| crystal | symmetry | method | remark | estimated band gap [eV] |
|---|---|---|---|---|
| ZrAu2AsP | P21/m | ML-HSE | - | 0.0 |
| AlClF2 | P42/mnm | ML-HSE | - | 7.1 |
| δ-cadmium iodate | - | ML-HSE | - | 4.7 |
| Sc2InSbO6 | P21/c | ML-GW (G0W0 from r2SCAN) | - | 3.9 |
| aluminum chromate (Al2Cr3O12) | Cm | ML-HSE | - | 3.2 |
| Cs2NdScTe4 | Pmma | ML-HSE | 4f levels left out | 1.7 |
| Si16H8Cl2N6NiAs4 | P-1 | ML-HSE | - | 1.8 |
| MnV2S6 | C2/m | ML-HSE | - | 0.0 |
| Mg2TiS4 | Cmmm | ML-GW (G0W0 from HSE06) | - | 2.1 |
| HgIn4Se3 | Pmn21 | ML-HSE | - | 0.0 |
| AgMg2GaSe4 | I-42m | ML-HSE | - | 2.5 |
| Cu2IrO4 | Pbca | ML-HSE | - | 1.2 |
| MgBe3Te2O2 | Pmn21 | ML-HSE | - | 3.1 |
| Dy3Os2O10 | C2/m | ML-HSE | 4f levels left out | 0.8 |
| Sr3SbFeO3 | P63/mmc | an ML model of an optimally tuned hybrid with spin-orbit coupling | - | 1.9 |
| LaAg8Al7O16 | R-3m | ML-HSE | - | 2.7 |
| Ni5Rh6Sb | Immm | ML-HSE | - | 0.0 |
| PbSnPd2O6 | P63/m | ML-HSE | - | 1.7 |
| RbCoH3 | R-3m | ML-HSE | - | 1.4 |
| Nb19Ge6B7 | Cmmm | ML-HSE | - | 0.0 |
| MnB2O4 | I41/acd | ML-HSE | - | 5.5 |
| Li2YPuTe4 | P21 | ML-G0W0 with spin-orbit coupling | - | 1.5 |
| CaGa2P2 | P2/m | ML-DD-r2SCANH with spin-orbit coupling | - | 1.2 |
| C22H18N4O2As2 | P-1 | ML-HSE | - | 3.5 |
| Ta3SbS8 | P63mc | ML-HSE | - | 0.0 |
| Sn4H4Br3ClO4 | P-1 | ML-HSE | - | 3.5 |
| Zr8Al2GaGeN4 | C2/c | ML-HSE | - | 0.0 |
| Al4SnS7 | Pmn21 | ML-HSE | - | 3.8 |
| RbTaTeO6 | Imma | ML-HSE | - | 4.3 |
| C14H26CuO20S2 | P-1 | ML-HSE | - | 3.7 |
| Sn4Cr3O8 | I4/mmm | ML-HSE | - | 0.0 |
| Fe4Co4Te3Se9 | Pmn21 | ML-HSE | - | 0.0 |